Estimates, from a fitted model

# ML-estimated static dielectric constant
CaB₀.₇₄Ir₀.₂₆O₃: 11
GdSbO₄: 13
MoBiKSO₈: 18
Mn2Se4O11: 9
La2FeMoO6: 23
Nb₂Ba₅Sb₂O₁₅: 24
hafnium holmium oxide (Hf₀.₉₅Ho₀.₀₅O₁.₉₄₃): 20
rubidium thallium oxide (RbTlO₂) (R-3m): 13
Cd3AgH8Cl7O4: 7.0
ytterbium zirconium bromide (YbZrBr₇): 7.4
Sr3YbTmO6: 18
KNb₀.₉Sb₀.₁O₃: 64
CaSc₂H₁₂C₂O₁₄: 7.1
barium praseodymium vanadium oxide (Ba₂PrVO₆) (C2/m): 23
Al2BaN5Se2Si2Yb: 13
lead tellurate: 26